entry: Ba2O16Zr7 | ML-estimated thermal conductivity k | 1.4 W/(m K)

Assume the ML-estimated thermal conductivity of Y0.96Te0.99Se0.01 is 0.167 W/(cm K).

FeP3 shows an ML-estimated thermal conductivity of around 0.289 W/(cm K).

MgS2O5 sample notes — ML-estimated thermal conductivity should be 1.55 W/(m K).

What's the ML-estimated total thermal conductivity of CaHfS3? It's 1.25 W/(m K).

The ML-estimated thermal conductivity k of RbLu(TeO4)2 is usually quoted as 0.82 W/mK.

As for ZnSnP1.61As0.39, its ML-estimated room-temperature thermal conductivity is 5.8 W/(m K).

Using LuSc3Se? Its ML-estimated total thermal conductivity is 6.0 W m⁻¹ K⁻¹.

A: Zr0.61Ti0.39CoSb has an ML-estimated thermal conductivity of 0.110 W/(cm K).

Mg4Rh7Sb6 has an ML-estimated thermal conductivity κ of 17 W/(m K).

In contrast, Gd4Ni has an ML-estimated thermal conductivity of 0.0240 W/(cm K).

Hint: NaNb0.92Ta0.08O3 has an ML-estimated thermal conductivity κ of 2.08 W m⁻¹ K⁻¹.

> what's the room-temperature ML-estimated thermal conductivity k of Li4PbSe3?
0.399 W/m·K

Using Cs3Bi1.5Sb0.5Br9? Its ML-estimated thermal conductivity κ is 0.11 W/(m K).

In addition, the ML-estimated thermal conductivity of ClGeLa is 0.48 W/(m K).